Estimates, from a fitted model

# ML-estimated hardness H [GPa]; ML-estimated Young's modulus [GPa]
Pt3Bi, 2.05 119
HfN0.7P0.63, 12.7 231
AgTiHgS3 (Cc), 1.55 48.0
Gd5Ir3, 3.34 80
ScNiGe3, 4.52 148
NiSbTe, 5.00 120
MgCu2As2O8, 5.6 107
CaCd(CO3)2, 3.01 95